Surrogate-model predictions for real and hypothetical materials (not calculations):

We ran ML-r²SCAN+rVV10 on a (111) slab of cubic Mg$_{2}$V$_{4}$Zn$_{3}$Se$_{9}$ (space group F$\bar{4}$3m) and found that its surface energy is 0.8 J/m2.
We ran ML-r²SCAN+rVV10 on the (001) surface of Ba2Sb3Se10 (space group Pmmm) and found that its surface energy is 0.3 J/m2.
When a (001) slab of tetragonal ScTiSn (space group I4/mmm) is calculated with ML-r2SCAN, the surface energy is 0.8 J/m2.
When a (111) slab of cubic ScBi$_{31}$O$_{48}$ (space group Ia$\bar{3}$) is calculated with ML-r2SCAN, the surface energy is 0.5 J/m2.